Predictions of a model fitted to DFT for possibly hypothetical materials:

According to ML-r²SCAN, the (101) surface of Ca3TiO5 (space group I4/mcm) (from the bulk band edges) has an E_vac − E_CBM of 1.9 eV.
According to ML-r²SCAN, Ba2PdAu3Ge4 (space group P-4m2) has an optical absorption per unit volume of a small spherical particle in water between 700 and 1350 nm of 6.4 μm²/μm³.
At the ML-r²SCAN level, BiMoO4I (space group C2/m) shows a splitting of the top two valence bands of 0.40 eV.
At the ML-r²SCAN level, LaMgAuGe2 (space group P4/nmm) shows a C13 of 58 GPa.
At the ML-r²SCAN level, La3CoBiO7 (space group P-1) shows an electron polaron stabilization energy of 175 meV.
According to ML-r²SCAN+U, Rb2Tl3MoO5 (space group Pm) has a predicted minimum vertical gap between the valence and conduction bands of 1.7 eV.
At the ML-r²SCAN level, Sr3Mn9B (space group P63/mmc) shows a Weiss temperature θW of -945 K.
At the ML-r²SCAN level, Sr4Ni2P6Pd9 (space group P6/mmm) shows a maximum local spin magnetic moment μ_spin within a sphere of 0.6 Bohr magnetons.
According to ML-r²SCAN, Ta5V4Cr (space group P4/mmm) has an interband part of Im ε(ω) at a photon energy of 3 eV of 20.
According to ML-r²SCAN and r²SCAN+rVV10, HgCd2S3 (space group Cc) has a frequency of the highest polar LO mode of 297 cm-1.
According to ML-r²SCAN, ordered Ca2.5Ba0.5Au (space group I4/mcm) has an interband part of Im ε(ω) at a photon energy of 0.75 eV of 44.
According to ML-r²SCAN, NdMgAuP2 (space group P3m1) has a maximum k_t² of 4.1 %.